# Values estimated by a neural network for known or invented materials (not simulated directly)

Task: estimate the ML-DFT-r2SCAN result for orthorhombic BeUB2O7 (I212121, orthorhombic).
Answer: elastic constant (C11) 208 GPa

Task: estimate the ML-DFT-r2SCAN result for monoclinic LaY4CuNiPd2 (C2, monoclinic).
Answer: elastic constant (C11) 94 GPa

Q: What does ML-r2SCAN+rVV10 and r2SCAN give for Rb2VMo2Se6O3 (P3)?
A: The elastic constant (C11) is 49 GPa.

Task: estimate the ML-DFT-r2SCAN result for monoclinic CoNiAs4 (P2/m, monoclinic).
Answer: elastic constant (C11) 232 GPa

Q: What does ML-DFT-r2SCAN give for Ba2Ni3Zn (P4mm)?
A: The elastic constant (C11) is 76 GPa.

Q: What does ML-DFT-r2SCAN give for cubic PuBr2 (Fm-3m, cubic)?
A: The elastic constant (C11) is 58 GPa.

Q: What does ML-DFT-r2SCAN give for monoclinic Sr9Cu3Te2Pt10 (C2/m, monoclinic)?
A: The elastic constant (C11) is 113 GPa.

Task: estimate the ML-r2SCAN+U and HSE06 result for triclinic Na3VBSb2PO10 (P-1, triclinic).
Answer: elastic constant (C11) 108 GPa